According to ML-DFT (r2SCAN), the (100) face of Ga4CoPdRu2 (space group Fm-3m) has an E_vac − E_F of 4.47 eV.

According to ML-DFT (r2SCAN), Ga3O3(PO4) (space group R3m) has a CBM effective mass of 0.35 m0.

According to ML-DFT (r2SCAN), the (110) face of SrSc4Ti4N9 (space group Pm-3m) has an E_vac − E_F of 2.31 eV.

At the ML-DFT (r2SCAN) level, a neutral Cu vacancy in ScGa3Cu2O8 (space group P-4m2) (Cu-rich) shows a ΔE_f of 2.57 eV.

According to ML-r2SCAN+rVV10, amorphous Ge–Se (51 at.% Ge and 49 at.% Se) (remark: a learned potential made the glass) has a formation energy of -0.11 eV per atom.

At the ML-DFT (r2SCAN) level, Rh4AsO12 (space group Im-3) shows a plasma frequency of 1.66 eV.

At the ML-r2SCAN+rVV10 level, amorphous Sb27Ta22Se39Te12 (remark: a learned potential made the glass) shows a gravimetric density of 6.82 g cm⁻³.

According to ML-DFT (r2SCAN), the (011) face of BaTa5CrNi2 (space group P-1) has a specific surface energy of 1.42 J/m2.

According to ML-r2SCAN+rVV10 with HSE06 band edges, monolayer GaSe/W(100) (remark: this method failed a lab check) has an n-type Schottky barrier of 1.70 eV.

At the ML-hybrid DFT (HSE06) level, the (010) surface of SrAu2GeS4 (space group C2221) (from the bulk band edges) shows an ionisation energy of 4.54 eV.

According to ML-r2SCAN+rVV10, F-43m CdS(110) on Pnma LaYO3(001) (remark: this method failed a lab check) has a W_sep of 1.32 J/m2.

At the ML-r2SCAN+rVV10 level, monolayer ZrS3 on HfTe2 shows a work of adhesion W_adh for rigid separation of 0.26 J/m2.

At the ML-DFT (r2SCAN) level, K9Li3Hg2Cl16 (space group Cm) shows a CBM effective mass of 1.02 m0.

According to ML-DFT (r2SCAN), the (11-1) face of Ta2Nb2SnB2O15 (space group P21) has an ionisation energy of 7.41 eV.

At the ML-DFT (r2SCAN) level, Sc2PtAu6 (space group Pm) shows a plasma frequency of 4.11 eV.

According to ML-DFT (r2SCAN), Li2MgTiO4 (space group P-1) has an optical dielectric constant of 4.03.